# Machine-learning estimates for materials that may not exist

ML-r2SCAN+rVV10 with HSE06 band edges run on orthorhombic Sb2O5 [Pmmn], Pu_Sb defect, at the defect's most favorable μ limit (remark: further charges may be stable) finished: midgap formation energy = 2.15 eV
ML-r2SCAN+rVV10 run on tetragonal Al2GeS [I-42d] finished: heat of formation = -0.48 eV per atom
ML-HSE06 run on rhombohedral Sm3BiO6 (11-20) [R-3], from the bulk band edges (remark: 4f levels left out) finished: ionization potential (IP) = 4.34 eV
ML-r2SCAN and r2SCAN+rVV10 run on BaBe2S3 [P-3m1] finished: total (electronic + ionic) dielectric constant = 11.6
ML-r2SCAN+rVV10 run on monoclinic K2BaMgSb2 [P2_1] finished: electron band mass = 0.34 m0
ML-r²SCAN run on Ta3La deposited on a-HfSiO4, interfacial oxygen 7 nm⁻² (remark: a learned potential made the glass; this method failed a lab check) finished: effective work function = 3.69 eV
ML-HSE06 run on trigonal Rh2ScF9 (01-11) [P-3m1], from the bulk band edges finished: ionization potential (IP) = 8.77 eV
ML-r2SCAN+rVV10 with HSE06 band edges run on orthorhombic Sr3P4(110) with a cubic LaN(100) overlayer finished: valence band lineup (LaN measured from Sr3P4) = 0.00 eV
ML-r²SCAN run on orthorhombic BaAu3YSe4 [Pna2_1] finished: estimated band-gap energy = 1.73 eV
ML-r²SCAN run on monoclinic Sr9Ge5O19 [Pc] finished: estimated band-gap energy = 4.10 eV
ML-r2SCAN+U run on orthorhombic SnTiO3 (120) [Pnma] finished: ionization potential (IP) = 5.58 eV
ML-r2SCAN+U run on orthorhombic La2MoO4 (010) [Pbca] finished: surface energy per unit area = 1.05 J m-2
ML-r²SCAN run on K solute in Ni at 700 K finished: Gibbs free energy of grain boundary segregation = -1.99 eV
ML-HSE06 run on tetragonal CeP2O6F2 [P-4m2] finished: estimated band-gap energy = 2.89 eV
ML-r2SCAN+rVV10 run on Li6NiSe4 [P63mc], (11-20) surface, from the bulk band edges finished: ionization potential (IP) = 4.58 eV
ML-PBEsol run on hexagonal Ni5Ir2 [P6_3cm] finished: modulus of rigidity (G) = 104 GPa